These calculated values have been blurred a little, so none is exact.

If you need the lowest calculated energy vs. the NN pair (charge -1, separation 4.24 Å) for a defect pair of a substitutional N impurity at the O site and a substitutional Ti impurity at the Hf site in monoclinic HfO2 (No. 14), approximate r²SCAN gives 0.2 eV.
What does approximate HSE06 give for the complex binding energy (positive if bound) for E_F at the VBM of Mg on Zn's site next to Zn on Ga's site in InGaZnO4 (P2/m, an ordered alloy)? about 0.0 eV.
The approximate HSE06 result for the energy with respect to the main interfacial site when replacing Si in the silicon interior of thallium occupying Ge or Si lattice sites at the interface of germanium on (001)-oriented silicon (1.69 x 10^14 cm^-2) is about 0.56 eV.
When a defect pair of a substitutional F impurity at the O site and a substitutional Ge impurity at the Y site in bixbyite O3Y2 is treated with approximate r²SCAN, the lowest calculated energy vs. the NN pair (charge +2, separation 4.0 Å) is 0.41 eV.
Turning to the Rh Σ11(332) GB (form II) with C_i (site 1) + H_i (site 2) + S_Rh (loose site) + C_Rh (tight site), the approximate r2SCAN (Ansatz, on a learned potential's structure, coarse mesh) segregation energy per defect amounts to about -0.25 eV.
